Approximate values from a learned model.

We ran ML-r2SCAN+rVV10 with HSE06 band edges on gallium-site magnesium (Mg_Ga) in ordered In0.75Ga0.25As (space group P-43m, cubic) (remark: further charges may be stable) and found that its transition level above valence band (0/-1) is 0.02 eV. When the Hf-Pd-Pt-Al compound HfPdPtAl (space group F-43m, cubic) is calculated with ML-r2SCAN, the estimated band gap is 0.00 eV. When Pb3SiTe4 (space group P4/mmm, tetragonal) is calculated with ML-r2SCAN+rVV10, the energy of formation is -0.25 eV/atom. We ran ML-r2SCAN+rVV10 on the Ta (111)/single-layer PdS2 junction and found that its unrelaxed work of separation is 7.24 J/m². When non-crystalline indium hafnium oxide (Hf/(In+Hf) = 0.32) is calculated with ML-r2SCAN (remark: a learned potential made the glass), the static dielectric constant is 17.4. When lanthanum magnesium chromium oxide (La2MgCrO6) (space group Ima2, orthorhombic) is calculated with ML-r2SCAN+U and HSE06, the static permittivity is 31.6. We ran ML-r2SCAN on RhSn2 on a GaAs (100) substrate and found that its interface energy is 0.92 J/m². We ran ML-HSE06+D3 on Cs3Hg2MgI9 (space group P21) and found that its energy of formation is -1.06 eV/atom. When Si0.81Zr0.08Al0.06Mg0.05O0.94N0.653 glass is calculated with ML-r2SCAN with HSE06's shift (remark: a learned potential made the glass; this method failed a lab check), the estimated Tauc gap is 4.07 eV. When the Cu3Au (111)/single-layer SnO junction is calculated with ML-r2SCAN+rVV10 with HSE06 band edges (remark: this method failed a lab check), the electron barrier is 1.48 eV. When amorphous As67Ta19Sc14 oxynitride with 25% N is calculated with ML-r2SCAN (remark: a learned potential made the glass), the formation energy is -1.91 eV/atom. We ran ML-r2SCAN on Sr2InAlO5 (space group Pnma) (at 300 K) and found that its isotopically pure lattice thermal conductivity is 2.95 W/(m K). When the Bi (01-12)/single-layer BiOBr junction is calculated with ML-r2SCAN+rVV10 with HSE06 band edges (remark: this method failed a lab check), the electron barrier is -0.34 eV. When sulfur-site nitrogen (N_S) in GeS2 (space group P42/nmc, tetragonal) is calculated with ML-HSE06 (remark: further charges may be stable), the transition level above valence band (0/-1) is 1.13 eV. We ran ML-r2SCAN+rVV10 on Ca2PrTmBi2Se8 (space group P-1) and found that its hole mass is 0.73 m_e. We ran ML-r2SCAN on rubidium potassium rhodium bromide (Rb2KRhBr6) (space group Fm-3m, cubic) and found that its mean electron mass is 0.80 m_e. We ran ML-r2SCAN+U on the (110) surface of SrVP2O8 (space group P21/c, monoclinic) (from the bulk band edges) and found that its ionization energy is 6.84 eV. When oxygen-site fluorine (F_O) in strontium palladium oxide (Sr6Pd5O15) (space group C2, monoclinic) is calculated with ML-DD-RSH-CAM (remark: further charges may be stable), the transition level above valence band (+1/0) is 1.66 eV. We ran ML-r2SCAN+rVV10 on a film of SiO2 (100) [I-42d] on tetragonal BaTiO3 (100), lattice match 2 (remark: this method failed a lab check) and found that its work of separation is 1.98 J/m². We ran ML-r2SCAN on GdInO3 (space group R-3c) and found that its bulk modulus is 159 GPa. When amorphous In46Sn31Zr23 oxide is calculated with ML-r2SCAN+rVV10 (remark: a learned potential made the glass), the Young's modulus is 119 GPa. We ran ML-r2SCAN+rVV10 on the (010) surface of CaAu2SiS4 (space group I222, orthorhombic) and found that its ionization energy is 6.08 eV. We ran ML-r2SCAN on the Y-Pt-Au-Ga compound Y2PtAuGa4 (space group Amm2, orthorhombic) and found that its plasma frequency is 3.53 eV. We ran ML-r2SCAN, over all directions on Na2Sn2O3 (space group I213) and found that its mean electron mass is 0.63 m_e.